Machine-learning estimates, not calculations

Compound; Case; Method; Migration barrier [eV]
3C-carborundum; vacancy-assisted diffusion of substitutional sulfur on carbon sites, doubly negative; ML-DFT-HSE06; 4.09
polar orthorhombic hafnium dioxide; Mn_i diffusion, doubly positive; estimated DFT-r2SCAN; 2.79